Machine-learning estimates, not calculations

According to ML-predicted hybrid DFT (HSE06), La migration by the vacancy mechanism in SiC in F-43m (3C, on Si's site, paired with a vacancy of Si, charge +3) has a migration barrier of 6.31 eV.